These calculated values have been blurred a little, so none is exact

When a C_i interstitial next to a F_i interstitial in diamond cubic Si [Fd-3m] is calculated with approximate HSE06 (remark: at or just beyond a band edge in HSE06), the ε(+2/0) referenced to the valence band edge is -0.43 eV.

When aluminum replacing a silicon atom next to hafnium replacing a silicon atom in α-quartz SiO2 is calculated with approximate HSE06 (remark: the host may rearrange around Al_Si–Hf_Si(+1)), the defect-pair binding energy for Al_Si(+1) + Hf_Si(0) → Al_Si–Hf_Si(+1) is -0.05 eV.

When Ta_Ni with a neighbouring V_Ni in fluorite-type NiSi2 is calculated with approximate r2SCAN (remark: In r2SCAN the search met a form with two or more host atoms on other elements' sites, 1.7 eV under the path's top), the kinetic barrier to long-range diffusion (in all three dimensions) is 2.79 eV.

We ran approximate HSE06 on a nearest-neighbor pair of a Zn_In substitution and C replacing an O atom in c-In2O3 (remark: C_O–Zn_In(+5) may not be converged; C_O(+6) may not be converged) and found that its binding energy associated with C_O(+6) + Zn_In(-1) → C_O–Zn_In(+5) is 4.03 eV.

We ran approximate HSE06 on a H interstitial beside Ta replacing a Hf atom in monoclinic HfO2 and found that its pair binding energy for a Fermi level at the host's own trapped hole's level is -0.26 eV.

We ran approximate HSE06 on the -1 state of F atom at an interstitial site in Ga2O3 (β-phase) and found that its migration barrier (along [0 1 0]) is 0.1 eV.

We ran approximate HSE06 on one B atom in place of a host Ga atom and O on the N sublattice side by side in α-GaN and found that its equilibrium binding energy at the conduction band's bottom is 0.89 eV.

We ran approximate HSE06 on the nearest-neighbour pair of a vacant O site and a single Mg atom replacing Hf in Hf0.5Zr0.5O2 in hafnia's polar orthorhombic form, with Hf and Zr in alternate (001) planes and found that its binding energy when E_F lies at mid-gap is 1.47 eV.

We ran approximate HSE06 on one Li atom in place of a host Zn atom adjacent to the Zn vacancy in wurtzite ZnO [P63mc] (remark: Li_Zn probably holds its hole too weakly here) and found that its binding energy of the -1 complex is 0.44 eV.

We ran approximate HSE06 on the Si_C-H_i pair in diamond and found that its binding energy when E_F lies at the conduction band's bottom is -0.17 eV.

We ran approximate HSE06 on the first-neighbour pair formed by the Al-on-Zn substitution and an empty Te lattice site in zinc-blende ZnTe (remark: Al_Zn–v_Te can rearrange into a lower defect; v_Te can rearrange into a lower defect) and found that its pair binding energy (Al_Zn(+1) + v_Te(0) → Al_Zn–v_Te(+1)) is 0.57 eV.

When substitutional B on the Si sublattice beside B replacing a Si atom in hafnon, HfSiO4 is calculated with approximate HSE06, the pair binding energy (B_Si(-1) + B_Si(-1) → B_Si–B_Si(-2)) is -0.27 eV.